According to ML-DFT-r2SCAN, HfV2Au (P42/mmc) has a formation enthalpy of -0.23 eV atom⁻¹.